Within ML-r2SCAN, SrLaAl3O7 [Cmm2] is found to have a shear modulus G of 59 GPa. Zr2Ru [Cmcm] was studied in ML-r2SCAN, where its shear modulus G equals 64 GPa. Within ML-r2SCAN, lanthanum dialuminide [Fd-3m] is found to have a shear modulus G of 48.6 GPa. K2Be5As4 [Cmcm] was studied in ML-r2SCAN+rVV10, where its shear modulus G equals 38.5 GPa.